# Properties predicted by machine learning for possibly hypothetical materials (not first-principles results)

Task: estimate the ML-r2SCAN meta-GGA result for amorphous Hf0.41Mg0.34Ti0.25O1.66 (remark: a learned potential made the glass).
Answer: total dielectric constant (electronic + ionic) 18.7

Task: estimate the ML-r2SCAN meta-GGA result for amorphous P0.47La0.33Hf0.17Zn0.03O2.04 (remark: a learned potential made the glass).
Answer: total dielectric constant (electronic + ionic) 12.0

Q: What does ML-r2SCAN meta-GGA give for amorphous Y0.32Al0.29Hf0.25Ti0.14O1.69 (remark: a learned potential made the glass)?
A: The total dielectric constant (electronic + ionic) is 17.2.

Q: What does ML-r2SCAN meta-GGA give for amorphous Hf73Si13Zr9Ti5 oxide (remark: a learned potential made the glass)?
A: The total dielectric constant (electronic + ionic) is 17.2.

Q: What does ML-r2SCAN meta-GGA give for amorphous Al54Hf29La17 oxide (remark: a learned potential made the glass)?
A: The total dielectric constant (electronic + ionic) is 14.6.

Q: What does ML-r2SCAN meta-GGA give for amorphous Hf64Ta14Ca13Al9 oxide (remark: a learned potential made the glass)?
A: The total dielectric constant (electronic + ionic) is 17.5.

Task: estimate the ML-r2SCAN meta-GGA result for amorphous Zn0.35W0.24B0.23Sn0.18O1.78 (remark: a learned potential made the glass).
Answer: total dielectric constant (electronic + ionic) 10.8

Task: estimate the ML-r2SCAN meta-GGA result for amorphous Ti0.81Pb0.1W0.09O1.99 (remark: a learned potential made the glass).
Answer: total dielectric constant (electronic + ionic) 29.9